## monoclinic C15H14O7(100) surface in P21, #4
ML-r2SCAN+rVV10 results
surface energy: 0.12 J/m2